ML estimates for materials that may not exist (not calculations).

amorphous SiO₂–HfO₂ dielectric stack incorporating a layer of Zr–Tl–O with cation fractions of 75% Zr and 25% Tl by ML-r2SCAN (remark: a learned potential made the glass; this method failed a lab check; the HfO2 is largely crystalline) → threshold voltage shift -0.354 V
chromium monosilicide(110) [P2₁3] by ML-RPBE → *OH adsorption energy ΔE from RPBE -0.68 eV
Ti-terminated Ti₃SiC₂(0001)/CuAu(101) interface by ML-r2SCAN+rVV10 (remark: this method failed a lab check) → W_sep 4.16 J/m²
Cs₂HfCrO₆ [R3] by ML-r2SCAN → shear elastic modulus 15.5 GPa
RaMgW2O8 [I41/a] by ML-r2SCAN → r2SCAN electronic dielectric constant 3.22
TiS₂/1L PdS₂ junction by ML-r2SCAN+rVV10 with HSE06 band edges (remark: this method failed a lab check) → n-type Schottky barrier 1.59 eV
In0.9375Ga0.0625As0.625P0.375/GaAs0.75Sb0.25 on InP(001) by ML-HSE06+SOC (remark: this method failed a lab check) → band offset CBM(second layer) − CBM(first layer) 0.25 eV
tetragonal CaGeN₂(110) on tetragonal Cu₂CdSiTe₄(001) by ML-r2SCAN+rVV10 (remark: this method failed a lab check) → W_sep 0.82 J/m²
Ca₃NbN₃ [Cmcm] by ML-r2SCAN, quasi-harmonic to first order → r²SCAN orientation-averaged coefficient of linear thermal expansion at 300 K 10.5 ppm/K
non-crystalline Se₅₇O₂₉Bi₁₄ by ML-r2SCAN with HSE06's shift (remark: a learned potential made the glass; this method failed a lab check) → predicted E_Tauc 2.03 eV
monolayer GaSe on As(01-12) by ML-r2SCAN+rVV10 with HSE06 band edges (remark: this method failed a lab check) → n-type Schottky barrier 1.06 eV
BaO(001)/Ti(0001) interface by ML-r2SCAN+rVV10 with HSE06 band edges → n-type Schottky barrier -0.13 eV